Surrogate-model predictions

Crystal  Theory  Remark  W_sep [J/m²]
Fd-3m LaRh2(110) on Pm-3m HoHg(110)  surrogate r2SCAN+rVV10  -  3.1
PtSi(100)/WTe2(001)  surrogate r2SCAN+rVV10  -  0.8
Ca3SiO(001)/HgCdTe2(100) [zincblende (110)]  surrogate r2SCAN+rVV10  -  1.4
TiW(100) [bcc (100)]/Nb4N5(100)  surrogate r2SCAN+rVV10  -  4
LaNi2(100)/AlTi4N3(0001)  surrogate r2SCAN+rVV10  -  3.7
Pm-3m RuAl(110) on Fm-3m PbF2(110)  surrogate r2SCAN+rVV10  this method failed a lab check: work of separation  1
P-62m Pd2Si(0001) on P6/mmm TaB2(0001)  surrogate r2SCAN+rVV10  -  4.5
Ag(111)/Zr(10-11)  surrogate r2SCAN+rVV10  -  2.7
F-43m ZnSe(111)A on P-3m1 La2O3(01-11)  surrogate r2SCAN+rVV10  -  0.6
R-3c LaAlO3(01-12) on I41/a BaMoO4(001)  surrogate r2SCAN+rVV10  -  1
LiPd(10-10)/Ni3N(10-11)  surrogate r2SCAN+rVV10  -  3.6
LaRh(010)/Ru5Si3(100)  surrogate r2SCAN+rVV10  -  2.9
P6/mmm LaGa2(0001) on R-3c TeO3(0001)  surrogate r2SCAN+rVV10  this method failed a lab check: work of separation  7.1
Ta2N(11-2-1)/VTc(110)  surrogate r2SCAN+rVV10  -  4.7
Cd(0001) on LiGaO2(010) (β-NaFeO2 structure)  surrogate r2SCAN+rVV10  this method failed a lab check: a work of adhesion's change between two substrates  0.7
Nb2C(100)/PbSe(100)  surrogate r2SCAN+rVV10  this method failed a lab check: work of separation  2.2